Machine-learning estimates, not calculations

Formula, Symmetry, Case, Method, Remark, Result
rhombohedral LaAlO3, R-3c, As-C pair (As_Al–C_Al), ML-HSE06, shallow levels aren't counted, (3+/+) transition level above the valence band 3.28 eV
α-Al2O3, R-3c, Mn on Al's site next to interstitial Ni, ML-predicted HSE06, shallow levels aren't counted, (4+/3+) transition level above the valence band 0.33 eV
AlN, -, Ti substituting for Al paired with a vanadium interstitial defect, estimated HSE06, shallow levels aren't counted, (+/0) donor level above the valence band 3.88 eV
wurtzite BeO, P63mc, Cu on Be's site next to Se on O's site, ML-HSE06, shallow levels aren't counted, (2+/+) double donor level above the valence band 1.16 eV
cuprite Cu2O, -, As-Ni pair (As_O–Ni_Cu), ML-estimated HSE06, shallow levels aren't counted, (+/0) donor level above the valence band 0.38 eV
β-Ga2O3, C2/m, Mo on Ga's site next to interstitial N, estimated HSE06, shallow levels aren't counted, (3+/2+) triple donor level above the valence band 0.98 eV
rutile (TiO2), -, Mo-S pair (Mo_Ti–S_O), ML-predicted HSE06, shallow levels aren't counted, (2+/+) double donor level above the valence band 2.34 eV
Si, -, Sb-Na pair (Sb_Si–Na_i), ML-predicted HSE06, shallow levels aren't counted, (2+/0) transition level above the valence band 0.98 eV
baddeleyite-type HfO2, -, Fe-vacancy pair (Fe_Hf–V_O), estimated HSE06, shallow levels aren't counted, (0/-) acceptor level above the valence band 4.35 eV
baddeleyite (ZrO2), -, F-Na pair (F_O–Na_Zr), ML-HSE06, shallow levels aren't counted, (2+/0) transition level above the valence band 0.48 eV
ordered Hf0.5Zr0.5O2, Pc, "Be-vacancy pair (Be_Hf–V_Hf), an ordered alloy", ML-predicted HSE06, shallow levels aren't counted, (3-/4-) transition level above the valence band 2.06 eV
3C-SiC, F-43m, Mg on C's site next to N on Si's site, surrogate HSE06, shallow levels aren't counted, (2+/+) double donor level above the valence band 0.29 eV
GaP, -, Mo-Si pair (Mo_Ga–Si_Ga), ML-estimated HSE06, shallow levels aren't counted, (+/0) donor level above the valence band 1.38 eV
alpha-quartz SiO2, P3221, vacancy of O next to interstitial Cu, ML-predicted HSE06, shallow levels aren't counted, (3+/+) transition level above the valence band 1.3 eV
Ge, -, substitutional Si dopant paired with a substitutional vanadium dopant, ML-estimated HSE06, shallow levels aren't counted, (+/-) transition level above the valence band 0.4 eV
ZnO, -, Na-C pair (Na_Zn–C_i), ML-HSE06, shallow levels aren't counted, (+/0) donor level above the valence band 1.67 eV